HfCr3Mn4 (Pmmm)
functional: ML-r²SCAN
spin polarization at the Fermi level: 17 %